compound & symmetry & system & method & remark & result \\
\hline
cubic ScS(100)/tetragonal CuInSe$_{2}$(101) & - & - & ML-r²SCAN+rVV10 & this method failed a lab check & work of separation 0.89 J/m² \\
Sr$_{24}$Hf$_{5}$ZrO$_{36}$ & P$\bar{3}$, no. 147 & Li-on-Sr substitution & ML-r²SCAN with HSE06 band edges & further charges may be stable & transition level above valence band (0/-1) 1.31 eV \\